- a-GeTeSeS (atomic ratio Ge:Te:Se:S = 42:21:27:10): ML-r2SCAN+rVV10 (remark: a learned potential made the glass) Young's modulus 24.5 GPa
- a-Al25.9Y16.6O44.8N12.6: ML-r2SCAN+rVV10 (remark: a learned potential made the glass) Young's modulus 133 GPa
- a-B15.8Nb12.4La3.1Si3.1O65.6: ML-r2SCAN+rVV10 (remark: a learned potential made the glass) Young's modulus 56 GPa
- a-Ge17.3Ti16O66.7: ML-r2SCAN+rVV10 (remark: a learned potential made the glass) Young's modulus 70 GPa
- amorphous La50Si50 oxynitride with 50% N: ML-r2SCAN+rVV10 (remark: a learned potential made the glass) Young's modulus 99 GPa
- a-Bi16Ga13Te9.2O61.8: ML-r2SCAN+rVV10 (remark: a learned potential made the glass) Young's modulus 51.6 GPa
- a-Ti25.5Ba6.8Si1.8La1.8O64.1: ML-r2SCAN+rVV10 (remark: a learned potential made the glass) Young's modulus 89 GPa
- a-Hf20.6La12.7Si6.3O35N25.3: ML-r2SCAN+rVV10 (remark: a learned potential made the glass) Young's modulus 116 GPa
- amorphous Si43B50H7 at 2.071 g/cm³: ML-r2SCAN+rVV10 (remark: a learned potential made the glass) Young's modulus 124 GPa
- amorphous Fe71B19Ni10: ML-r2SCAN (remark: a learned potential made the glass; the modulus is about 15% above a fully relaxed glass's) Young's modulus 169 GPa
- a-GeTeSeS (atomic ratio Ge:Te:Se:S = 15:41:5:39): ML-r2SCAN+rVV10 (remark: a learned potential made the glass) Young's modulus 16.9 GPa
- a-Si13.8La11.7Nb4.8Ti4.1O65.5: ML-r2SCAN+rVV10 (remark: a learned potential made the glass) Young's modulus 77 GPa